Estimates, from a fitted model

For each compound: ML-estimated band gap [eV]; ML-estimated enthalpy of formation [eV atom⁻¹]; ML-estimated thermal conductivity [W/(m K)]
In0.2318Li0.6953Te 1.32, -0.72, 1.79
Nd3Mo(IO2)3 [P63/m] 2.35, -2.71, 1.30
TlCuP0.98Ta0.02Se3 1.65, -0.28, 0.62
KEuGeO4 3.31, -2.61, 3.77
RbPr0.08Gd0.92Te4 0.92, -1.07, 0.86
NbCoNi2O6 2.09, -1.89, 3.82
Sb(InS2)3 1.91, -0.58, 0.97
ZnGa0.25In0.75AlS4 3.43, -1.08, 2.29